To the reader: each result here is what a machine-learned model estimates the named functional would give, not a calculation or measurement. Some random noise has been added.

We report the surrogate HSE06 pair binding energy (positive if bound) for neutral defects for a complex of Cd on a lattice site and an interstitial Fe atom in Si-I as 1.8 eV.
The surrogate HSE06 prediction for the E$_{bind}$ (positive = bound) for neutral defects of F in an interstitial position neighboring Al incorporated on the Si sublattice in zinc blende Si$_{0.5}$Ge$_{0.5}$ (F$\bar{4}$3m, no. 216, chemically ordered alloy) is 1.1 eV.
When the (F(Ge) + S(i)) complex in Ge is treated with surrogate HSE06, the complex binding energy for neutral pair from neutral constituents (positive means attraction) is 2.6 eV.
In the case of a substitutional Zr atom complexed with an interstitial Ti atom (Zr_{Si}–Ti_{i}) in silicon-I, the complex binding energy for neutral pair from neutral constituents (energy cost of separating the pair) from surrogate HSE06 is 1.27 eV.
